Approximate values from a learned model (not simulated directly)

Calculations on Be$_3$Ta$_2$O$_8$ [C2/c] with ML-r²SCAN0 yield an electronic permittivity of 3.6.